Estimates, from a fitted model

For each compound: ML-estimated band gap [eV]; ML-estimated elastic modulus E [GPa]; ML-estimated melting point T_m [K]
KYSiS4 is 3.6 39.3 1300
Ge1 La1 Rb1 S4 is 3.4 34.1 1300
Cd1 Cu2 P1 S4 is 2.5 73 1200
HfS0.65Se1.35 is 1.4 61 1600
Ag2 In2 P1 S6 Tl1 is 2.2 41.9 1000
K5 O6 Re1 is 2.5 52 1100
As1 Au1 O9 S2 is 2.6 41.8 640
SrLa2O4 is 5.0 123 2300